Estimated by a model fitted to DFT

{"formula": "monoclinic hafnia", "sg": "P21/c", "case": "Hf vacancy neighboring N in an interstitial position", "xc": "estimated HSE06 hybrid DFT", "pairing energy for neutral pair from neutral constituents (energy cost of separating the pair) [eV]": 4.99}
{"formula": "4H-silicon carbide", "case": "Si vacancy neighboring Cr in an interstitial position", "xc": "ML-HSE06 hybrid DFT", "pairing energy for (V_{Si}-Cr_{i}) (q = -1) from V_{Si} (q = -2) + Cr_{i} (q = +1) (energy cost of separating the pair) [eV]": 4.74}